Surrogate-model predictions

The Ga_O-Mg_Si complex in α-quartz SiO2 (P3221) was studied in ML-HSE06 (remark: shallow levels aren't counted), where its depth of the -2/-3 level below the CBM equals 1.11 eV.
The As_O-Ge_Al complex in alpha-Al2O3 (R-3c) was studied in estimated HSE06, where its binding energy (positive if they attract) (As_O(-1) + Ge_Al(-1) → As_O–Ge_Al(-2)) equals 0.56 eV.
Cl replacing an O atom paired with Sn at an Y site in cubic Y2O3 (Ia-3) was studied in ML-predicted HSE06, where its binding energy (positive if they attract) (between neutral defects) equals 2.62 eV.
Within surrogate HSE06, vanadium at an interstitial site complexed with Li at an interstitial site in indium phosphide is found to have an Eb (isolated defects minus complex) for Li(i)⁺ + vanadium(i)³⁺ → (Li(i)-vanadium(i))⁴⁺ of -0.78 eV.
Within surrogate r2SCAN, interstitially diffusing Cu [+1] in Hf0.5Zr0.5O2 in hafnia's polar orthorhombic form, with Hf and Zr in alternate (001) planes is found to have a migration barrier of 1.19 eV.
As on N's site next to Sn on B's site in c-BN was studied in ML-estimated HSE06, where its binding energy of the complex formed via As_N(0) + Sn_B(-1) → As_N–Sn_B(-1) equals 0.57 eV.
A nearest-neighbor pair of an extra, interstitial iron atom and a fluorine atom at an interstitial site in molybdenite (MoS2) (P63/mmc) was studied in ML-HSE06, where its binding energy (Fermi level at mid-gap) equals 0.61 eV.
Sc on Ga's site next to Zn on Ga's site in zinc-blende GaAs was studied in ML-HSE06, where its equilibrium binding energy at mid-gap equals 0.01 eV.